Task: estimate the ML-r2SCAN+rVV10 with HSE06 band edges result for monolayer α-In2Se3 (tetrahedral In down) on TaN(110) (remark: this method failed a lab check).
Answer: E_c − E_F at the interface 0.47 eV

Q: What does ML-r2SCAN+rVV10 with HSE06 band edges give for monolayer MoS2 on PtTe2 (remark: this method failed a lab check)?
A: The E_c − E_F at the interface is 0.35 eV.

Task: estimate the ML-r2SCAN+rVV10 with HSE06 band edges result for monolayer Sb2Te3 on Ta2Se (remark: this method failed a lab check).
Answer: E_c − E_F at the interface -0.25 eV

Task: estimate the ML-r2SCAN+rVV10 with HSE06 band edges result for monolayer SnO/CoSi₂ (111) (remark: this method failed a lab check).
Answer: E_c − E_F at the interface 1.58 eV

Task: estimate the ML-r2SCAN+rVV10 with HSE06 band edges result for monolayer MoS₂/AuAl₂ (111) (remark: this method failed a lab check).
Answer: E_c − E_F at the interface 0.49 eV

Task: estimate the ML-r2SCAN+rVV10 with HSE06 band edges result for monolayer ZrS₂/Td-MoTe₂ (remark: this method failed a lab check).
Answer: E_c − E_F at the interface 0.27 eV

Task: estimate the ML-r2SCAN+rVV10 with HSE06 band edges result for monolayer Bi₂Se₃/Fe (110) (remark: this method failed a lab check).
Answer: E_c − E_F at the interface -0.59 eV

Task: estimate the ML-r2SCAN+rVV10 with HSE06 band edges result for monolayer GaTe/Pb (100) (remark: this method failed a lab check).
Answer: E_c − E_F at the interface 0.49 eV

Task: estimate the ML-r2SCAN+rVV10 with HSE06 band edges result for monolayer SnS/AuIn₂ (111) (remark: this method failed a lab check).
Answer: E_c − E_F at the interface 0.83 eV

Task: estimate the ML-r2SCAN+rVV10 with HSE06 band edges result for monolayer MoS₂/WSi₂ (110) (remark: this method failed a lab check).
Answer: E_c − E_F at the interface 0.50 eV

Q: What does ML-r2SCAN+rVV10 with HSE06 band edges give for monolayer ZrNCl/graphite (remark: this method failed a lab check)?
A: The E_c − E_F at the interface is 0.24 eV.

Q: What does ML-r2SCAN+rVV10 with HSE06 band edges give for monolayer ZrSe₂/TaSe₂ (remark: this method failed a lab check)?
A: The E_c − E_F at the interface is 0.64 eV.

Task: estimate the ML-r2SCAN+rVV10 with HSE06 band edges result for monolayer MoSSe (S side down) on Sn(100) (remark: this method failed a lab check).
Answer: E_c − E_F at the interface 0.35 eV

Task: estimate the ML-r2SCAN+rVV10 with HSE06 band edges result for monolayer WSi₂N₄/Zn (0001) (remark: this method failed a lab check).
Answer: E_c − E_F at the interface 0.96 eV

Task: estimate the ML-r2SCAN+rVV10 with HSE06 band edges result for monolayer HfS₂/Co (101̄0) (remark: this method failed a lab check).
Answer: E_c − E_F at the interface 0.37 eV

Task: estimate the ML-r2SCAN+rVV10 with HSE06 band edges result for monolayer Sb₂Te₃/Ru (0001) (remark: this method failed a lab check).
Answer: E_c − E_F at the interface -0.26 eV

Q: What does ML-r2SCAN+rVV10 with HSE06 band edges give for monolayer WSi₂N₄/Ta (111) (remark: this method failed a lab check)?
A: The E_c − E_F at the interface is 0.15 eV.

Task: estimate the ML-r2SCAN+rVV10 with HSE06 band edges result for monolayer TiS₃/Ti₃C₂Cl₂ (remark: this method failed a lab check).
Answer: E_c − E_F at the interface 0.30 eV

Q: What does ML-r2SCAN+rVV10 with HSE06 band edges give for monolayer Bi₂Se₃/Td-WTe₂ (remark: this method failed a lab check)?
A: The E_c − E_F at the interface is -0.51 eV.

Q: What does ML-r2SCAN+rVV10 with HSE06 band edges give for monolayer SnSe₂/Ru (101̄0) (remark: this method failed a lab check)?
A: The E_c − E_F at the interface is 0.38 eV.

Task: estimate the ML-r2SCAN+rVV10 with HSE06 band edges result for monolayer antimonene on Mo(110) (remark: this method failed a lab check).
Answer: E_c − E_F at the interface 0.83 eV

Task: estimate the ML-r2SCAN+rVV10 with HSE06 band edges result for monolayer WS₂/VS₂ (remark: this method failed a lab check).
Answer: E_c − E_F at the interface 1.66 eV

Task: estimate the ML-r2SCAN+rVV10 with HSE06 band edges result for monolayer BiOI/graphite (remark: this method failed a lab check).
Answer: E_c − E_F at the interface -0.15 eV

Q: What does ML-r2SCAN+rVV10 with HSE06 band edges give for monolayer α-In₂Se₃ (tetrahedral In down)/VSe₂ (remark: this method failed a lab check)?
A: The E_c − E_F at the interface is 1.12 eV.